Values estimated by a neural network for possibly hypothetical materials (not first-principles results)

With ML-r2SCAN meta-GGA, we obtain for the (101̄0) hexagonal GaV₄C₃ surface [P6₃/mmc] a surface energy per unit area of 2.14 J/m2.
Calculations on SrLa2RuO6 [P21/c] with ML-PBEsol+U (remark: without LO-TO splitting) yield a highest-frequency Γ mode without LO–TO splitting of 638 cm-1.
Calculations on cubic Zn₃₂S₃₁ [P4̄3m] with ML-r2SCAN meta-GGA yield a m_h* of 1.09 m_0.
With ML-r2SCAN with HSE06 band edges, we obtain for H on S's site in Ag2Al2TeS3 [C2] (in the growth that favours it most) (remark: further charges may be stable) a defect formation enthalpy with the Fermi energy at midgap of 1.63 eV.